Estimated by a model fitted to DFT

According to ML-r²SCAN+rVV10, I4/mmm Ba2ZnN2(001) on I-4 Cu2ZnGeTe4(001) has a W_sep of 1.5 J m-2.
At the ML-r²SCAN+rVV10 level, I4/mmm TiGa3(001) on F-43m CdS(100) (remark: this method failed a lab check: work of separation) shows a W_sep of 1.8 J m-2.